Machine-learning estimates, not calculations

We ran ML-predicted HSE06 on a complex of Mg substituting for B and P occupying one N site at nearest-neighbour separation in BN in F-43m and found that its binding energy evaluated at the valence band's top is 3.37 eV.
We ran ML-HSE06 on the Hf_Ga-Mg_Ga pair in wurtzite GaN and found that its binding energy (positive if they attract) (Hf_Ga(+1) + Mg_Ga(-1) → Hf_Ga–Mg_Ga(0)) is 0.54 eV.
We ran surrogate HSE06 on the Mg_Ga-Mo_Ga complex in β-Ga2O3 and found that its binding energy associated with Mg_Ga(-1) + Mo_Ga(+2) → Mg_Ga–Mo_Ga(+1) is 0.87 eV.
We ran estimated HSE06 on a Be_Ga substitution next to a hydrogen interstitial in zinc-blende GaP in F-43m and found that its binding energy (positive if they attract) (Be_Ga(-1) + H_i(+1) → Be_Ga–H_i(0)) is 1.02 eV.
When the Ag_Si substitutional defect paired with an interstitial O atom at nearest-neighbour distance in diamond cubic Si in Fd-3m is calculated with ML-estimated HSE06, the pair binding energy at total charge 0 is 0.5 eV.
We ran estimated HSE06 on a nearest-neighbor pair of a Ge atom occupying a C site and Be substituting for Si in 4H-SiC in P63mc and found that its fixed-charge binding energy for Be_Si(-1) + Ge_C(0) → Be_Si–Ge_C(-1) is 1.47 eV.
We ran estimated HSE06 on Al replacing a Ga atom paired with a Be_i interstitial in zinc-blende GaAs and found that its binding energy (positive if they attract) (Fermi level at mid-gap) is 0.02 eV.
We ran surrogate HSE06 on chlorine at an arsenic site paired with interstitial nitrogen in zinc-blende AlAs in F-43m and found that its charge-conserving binding energy for Cl_As(+1) + N_i(-1) → Cl_As–N_i(0) is 1.3 eV.
We ran ML-estimated HSE06 on a nearest-neighbor pair of a silicon atom occupying a hafnium site and substitutional scandium on the hafnium sublattice in monoclinic HfO2 and found that its binding energy with the Fermi level at the conduction band's bottom is -0.19 eV.
When Hf occupying one Al site immediately neighbouring the Li_Al substitutional defect in α-Al2O3 is calculated with ML-HSE06, the reaction energy gain for Hf_Al(+1) + Li_Al(0) → Hf_Al–Li_Al(+1) is 0.62 eV.
We ran ML-predicted HSE06 on the 1NN complex of the Zn monovacancy with an extra Ni atom between lattice sites in wurtzite ZnO and found that its pair binding energy at total charge +1 is 3.05 eV.
We ran ML-estimated HSE06 on a complex of substitutional La on the In sublattice and a missing P atom in zinc-blende InP and found that its binding energy (positive if they attract) (Fermi level at the conduction band's bottom) is 0.51 eV.